Estimates, from a fitted model

For each compound: ML-estimated incompressibility [GPa]; ML-estimated volume per atom [Å³ per atom]; ML-estimated highest optical mode frequency [cm-1]
LiIOF4 | 18.5 14.2 758
Bi2ZrO5 | 83 14.5 727
Mg0.05Zr0.95H1.96 | 114 9.3 1388
SFRO (Sr2FeReO6) | 174 12.3 722
FeV4BTe4O21 | 56 13.1 1076
Na3InF6 | 41.8 13.6 537
Pd3Na2S4 | 50 19.0 376
Ca2C | 51 23 378
Ba3MoNb0.97Ta0.03O8.5 | 69 15.3 923
FeZrO | 174 12.6 449
Mg4Sb3 | 37.7 26 249
Sb3Ir2 | 161 21 222
AgTaBr6 | 13.5 30 236
iron dihydride (FeH2) | 117 6.2 1640
Ga0.98Ni0.02W2 | 253 15.2 297
Cr3Zn2C | 157 11.8 622
Nb0.7Mo0.3 | 199 17.2 260
NiH2SeO5 | 54 10.3 2303
ZnTeO4 | 162 11.2 803
Ca1.96Mg0.987Fe0.01Mn0.002C2O5.041 [R-3] | 85 12.5 1378
Fe0.3Pt0.7 | 246 14.3 213
FeIO | 35.0 21 580
Ar0.95W0.05 | 3.54 38 283
NbSN | 154 14.4 675